- interface between Pd(001) and rutile-structured GeO₂(101): ML-r2SCAN+rVV10 with HSE06 band edges φBn 1.02 eV
- interface between Au(001) and Ta₃N₅(011): ML-r2SCAN+rVV10 with HSE06 band edges φBn 0.29 eV